A fitted model's guesses for possibly hypothetical materials (not first-principles results):

TiSi(110)/RuSi(100) contact by ML-r2SCAN+rVV10 with HSE06 band edges (remark: this method failed a lab check) => n-type SBH 0.43 eV
CuTe(001)/Cu$_2$MgSiSe$_4$(010) contact by ML-r2SCAN+rVV10 with HSE06 band edges (remark: this method failed a lab check) => n-type SBH 1.23 eV
NiSb(10$\bar{1}$1)/KErS$_2$(10$\bar{1}$4) contact by ML-r2SCAN+rVV10 with HSE06 band edges (remark: this method failed a lab check; 4f levels left out) => n-type SBH 1.14 eV
Au(110)/BaTe(100) contact, lattice match 2 by ML-r2SCAN+rVV10 with HSE06 band edges (remark: this method failed a lab check) => n-type SBH 0.72 eV
Ag(111)/ZnTe(110) contact by ML-r2SCAN+rVV10 with HSE06 band edges (remark: this method failed a lab check) => n-type SBH 1.15 eV
Pt(111)/LaTaO$_4$(100) contact by ML-r2SCAN+rVV10 with HSE06 band edges (remark: this method failed a lab check) => n-type SBH 1.86 eV
In(110)/B(01$\bar{1}$2) contact by ML-r2SCAN+rVV10 with HSE06 band edges (remark: this method failed a lab check) => n-type SBH 1.36 eV
Al(111)/RbLaSe$_2$(10$\bar{1}$1) contact by ML-r2SCAN+rVV10 with HSE06 band edges (remark: this method failed a lab check) => n-type SBH 0.80 eV
ErAs(100)/InAs(100) contact by ML-r2SCAN+rVV10 with HSE06 band edges (remark: this method failed a lab check; 4f levels left out) => n-type SBH 0.02 eV
Fm-3m Al(110) on Fm-3m PbSe(100) by ML-r2SCAN+rVV10 with HSE06 band edges (remark: this method failed a lab check) => n-type SBH -0.33 eV
Sb(0001)/B$_6$P(10$\bar{1}$1) contact by ML-r2SCAN+rVV10 with HSE06 band edges (remark: this method failed a lab check) => n-type SBH 1.36 eV
P63/mmc Er(10-11) on Pnma SnS(100) by ML-r2SCAN+rVV10 with HSE06 band edges (remark: this method failed a lab check; 4f levels left out) => n-type SBH 0.20 eV